These calculated values have been blurred a little, so none is exact.

Note on the P_Ge substitutional defect with 4 Ti, 2 Ge and 1 Si neighbours in the a-Ti₀.₅₀(Si,Ge)0.50 contact layer on Si₀.₅Ge₀.₅ (site 3 of sample 4): ΔE_seg (bulk reference) with approximate HSE06 (Ansatz, unrelaxed) is -1.2 eV.
Result for a Σ3 twist (110) grain boundary in Cu with S for its roomy atom, approximate r2SCAN (Ansatz, on a learned potential's structure, coarse mesh) level, grain boundary segregation energy per defect: -0.38 eV.
Applied to La migration by the interstitial mechanism in In2O3 (Ia-3, bixbyite, charge +3), approximate r2SCAN gives the Em (3D) as 2.9 eV.
With approximate HSE06 with spin–orbit coupling, the CBO (second layer − the first layer) for the interface of Zn₀.₆₈₇₅Mg₀.₃₁₂₅O with ZnO, pseudomorphic on ZnO(101̄0) is about -0.05 eV.
The approximate HSE06 prediction for the metastable (4+/3+) thermodynamic transition level below the conduction band edge of a N–Ti defect pair (N_O–Ti_In) in c-indium sesquioxide is about 2.34 eV.
The approximate r2SCAN+rVV10 with HSE06 band edges functional places the VBO (film − the substrate) for a GaP(110) (F4̄3m)/LaCrO₃(001) (Pnma) junction at about 1.9 eV.
When the Hf₃Be–amorphous SiO₂ interface (remark: a learned potential made the glass; doubtful) is treated with approximate r2SCAN with HSE06 band edges, the φBp is about 4.7 eV.
The approximate r2SCAN result for the (2+/+) thermodynamic transition level above the valence band edge of a Sn–vacancy defect pair (Sn_C–V_C) in cubic carbon (Fd3̄m, No. 227) is about -0.4 eV.
With the approximate r2SCAN functional, the diffusion activation energy for Si migration by the vacancy mechanism in Ni (Fm-3m, fcc, on Ni's site, paired with a vacancy of Ni) works out to 2.05 eV.
For a N–Ta defect pair (N_O–Ta_Hf) in baddeleyite-type hafnium dioxide, the (-/2-) thermodynamic transition level above the valence band edge at the approximate r2SCAN level of theory is about 4.26 eV.
As for a GaP(110) (F4̄3m)/K₂SiF₆(110) (Fm3̄m) junction, the CBO (film − the substrate) with approximate r2SCAN+rVV10 with HSE06 band edges comes out at about -2.5 eV.
Here the VBO (bottom layer − the top layer) for a WSi₂N₄/GaTe van der Waals heterostructure (remark: this method failed a lab check: barrier for holes) is given by approximate r2SCAN+rVV10 with HSE06 band edges as about -0.2 eV.
The approximate HSE06 prediction for the binding energy Eb (neutral defects, > 0 is attractive) of a Hf–vacancy defect pair (Hf_In–V_O) in monoclinic indium gallium zinc oxide (P2/m, No. 10, chemically ordered alloy) is -0.39 eV.
System: Na as an interstitial at the interface of Ge on Si(110) (1.59×10¹⁴ per cm²); functional: approximate HSE06; relative energy of an interstitial in bulk germanium (main interface site as zero): about -0.04 eV.
Turning to the interface of MgSe with ZnTe₀.₈₁₂₅S₀.₁₈₇₅, pseudomorphic on InP(001), the approximate HSE06 with spin–orbit coupling VBO (first layer − the second layer) amounts to -1.6 eV.
